Output of a DFT surrogate for real and hypothetical materials (not first-principles results)

## BaSi2RuSe5S in P4mm, #99
ML-r²SCAN results
estimated band gap Eg: 1.33 eV